These calculated values have been blurred a little, so none is exact

{"formula": "rhombohedral perovskite lanthanum aluminum oxide", "case": "Ca-for-La substitution complexed with a Hf-for-Al substitution (CaLa–HfAl)", "xc": "approximate HSE06", "charge-state transition level (+1/0) referenced to the VBM [eV]": 0.01}